Estimates from a network trained on simulations for real and hypothetical materials

Compound  Method  Remark  W_sep [J/m2]
film of Sr₃SiO₅(110) on rhombohedral Al₂O₃(0001)  ML-r2SCAN+rVV10  this method failed a lab check  2.01
film of TaN(10-10) [P-6m2] on BiGaO₃(001)  ML-r2SCAN+rVV10  this method failed a lab check  1.07
film of TaGe₂(0001) on Ca₂Pt₃O₈(0001), coincidence cell 2  ML-r2SCAN+rVV10  this method failed a lab check  2.51
film of orthorhombic SrZrO₃(001) on InP(110)  ML-r2SCAN+rVV10  this method failed a lab check  1.30
film of ZnSe(100) on ZnTe(100)  ML-r2SCAN+rVV10  this method failed a lab check  1.75
film of Mg₂Si(110) on BaBr₂(001)  ML-r2SCAN+rVV10  this method failed a lab check  0.53
film of BaZrN₂(001) on CeO₂(111)  ML-r2SCAN+rVV10  this method failed a lab check  0.77
film of ZrTe(10-11) on tetragonal PbTiO₃(100), coincidence cell 2  ML-r2SCAN+rVV10  this method failed a lab check  2.31
film of LaZn(100) on HfSiO₄(100)  ML-r2SCAN+rVV10  this method failed a lab check  1.32
film of PbS(100) on SrCO₃(100)  ML-r2SCAN+rVV10  this method failed a lab check  0.45
film of NdCd(110) on ZnO(11-20)  ML-r2SCAN+rVV10  this method failed a lab check  2.15
Fm-3m PbSe(100) on P63/mmc Ta3AlC2(0001)  ML-r2SCAN+rVV10  this method failed a lab check  2.77